BaRh3O2 (space group P6/mmm) by ML-DFT-r2SCAN → bulk over shear modulus 2.28